Estimates, from a fitted model

Columns: ML-estimated formation enthalpy [eV/atom]; ML-estimated volume per atom [Å³]
Ce₃Ca₅F₂₂: -4.1 14.25
GaHS2: -0.68 18.84
Zr0.1Ti0.9H1.5: -0.48 8.44
AgCOBr: -0.49 20.6
SeSbCl₅: -0.66 30.0
CoLuOF₄: -3.1 13.07
Hg₃Sn: -0.02 24.3
Ni6Sb4Te9: -0.26 22.2